amorphous Si54Al26Li11B9 oxide by ML-r²SCAN+rVV10 (remark: a learned potential made the glass) => E 70 GPa